Estimates for ideal, clean interfaces

1. P21/c LaTaO4(100) on I41/a SrMoO4(001): ML-estimated r2SCAN+rVV10 interfacial work of separation 0.79 J/m^2
2. Ta(110) on a HfSi(210) substrate: ML-estimated r2SCAN+rVV10 (remark: this method has passed no lab check, and failed one on pairs that react) interfacial work of separation 4 J/m^2